# Approximate values from a learned model for materials that may not exist (not calculations)

Cu$_6$GaMn in Imma by ML-GGA-PBEsol -> phonon-limited resistivity at 300 K 11.1 μΩ cm